Estimates only: a machine-learned model predicted what each named method would give, and no value below is a calculation or measurement. Some random noise has been added.

This section concerns gold(111) bonded to titanium nitride (001) with 1.3e15 fluorine atoms per square centimetre in between (remark: this method has passed no lab check, and failed one on pairs that react), whose relaxed adhesion energy (work per area to split the interface, minimized over which surface keeps the impurity) in ML-predicted r2SCAN+rVV10 is about 0.7 J/m2.
Method: ML-predicted HSE06; property: binding energy (positive if they attract) (between neutral defects); structure: C incorporated on the Zn sublattice paired with Ru incorporated on the Zn sublattice (CZn–RuZn) in ZnO; value: 0.7 eV.
At the ML-predicted r2SCAN level, the relaxed separation work for the cadmium(0001)-on-Al-terminated aluminum diboride (0001) interface carrying chromium at 0.86 monolayer coverage (remark: not checked against measurements) is 2.3 J/m2.
Density functional theory with ML-predicted r2SCAN puts the relaxed separation work (lower of the values for leaving the impurity on the film or on the substrate) for copper(111)/tantalum disilicide (0001) with 3.8 atoms of sulfur per square nanometre between film and substrate (remark: not checked against measurements) at about 1.37 J/m2.
Note on an interface holding sulfur at 3/4 monolayer coverage between tin(100) and yttrium fluoride (010) (remark: not checked against measurements): relaxed separation energy per unit area with ML-predicted r2SCAN is 0.2 J/m2.
In this work, the segregation energy (energy change on moving the dopant from inside the semiconductor to its most stable interface site) for hydrogen at an interstitial site at the boundary between SiGe(001) and a film of zirconium monogermanide (FeB type) (remark: an idealized interface) at the ML-predicted r2SCAN level is about -1.7 eV.
The short answer is that the ML-predicted HSE06 binding energy E_b (neutral pair from neutral constituents, positive if bound) for the Mo–Bi complex (Mo_{Hf}–Bi_{Hf}) in o-HfO2 (Pca21) is about 4.8 eV.
For silver at an interstitial site located at the silicon(110)/indium boundary (remark: an idealized interface), the ML-predicted r2SCAN segregation energy per atom (most stable interface position minus a position inside the semiconductor) is -2.5 eV.
